crystal, space group, method, remark, predicted band gap [eV]
tetragonal NiSbTaO6, P42nm, ML-hybrid DFT (HSE06), -, 4.24
hexagonal SrCa2F6, P-6, ML-hybrid DFT (HSE06), -, 9.45
monoclinic HfZr3Te2Se6, C2/m, ML-hybrid DFT (HSE06), -, 0.41
monoclinic RbCuBr2F, P21/m, ML-hybrid DFT (HSE06), -, 2.39
monoclinic Na10Be4Ge4O17, C2/c, ML-GW (G₀W₀@r2SCAN), -, 6.65
trigonal WF3, P32, ML-hybrid DFT (HSE06), -, 2.95
orthorhombic Ta2O, Pnma, an ML model of an optimally tuned hybrid, -, 0.06
monoclinic CsRbSn2P2, P21/m, ML-hybrid DFT (HSE06), -, 1.38
rhombohedral BiCaAsIBr, R3m, ML-HSE06+D3, -, 1.30
Fr4NdO5, C2, ML-hybrid DFT (HSE06), 4f levels left out, 1.05
Cs2(OH)(SeH), P42/m, ML-hybrid DFT (HSE06), -, 3.93
W2MoTe6, P-6m2, ML-HSE06 with spin-orbit coupling, -, 1.13
monoclinic CsKGe3, C2/c, ML-hybrid DFT (HSE06), -, 1.30
monoclinic K2Cr2O7, C2/c, ML-hybrid DFT (HSE06), -, 4.21
triclinic Ca7MgFe4O12, P-1, ML-hybrid DFT (HSE06), -, 3.07
rhombohedral CaCdHf2O6, R3, ML-hybrid DFT (HSE06), -, 5.25